Surrogate-model predictions.

According to ML-r2SCAN, Zr3V (Cmcm) has a hyperbolic bandwidth of 0.00 eV.
At the ML-r2SCAN level, ThVGe3 (I4mm) shows a largest frequency gap in the phonon band structure of 16 cm-1.
According to ML-r2SCAN, LiBa3IrO6 (C2/c) has a separation of the two highest valence bands in the VBM spin channel of 0.00 eV.
According to ML-r2SCAN, LaNi2Ru (R-3m) has an imaginary part of the interband dielectric function at 5 eV of 7.3.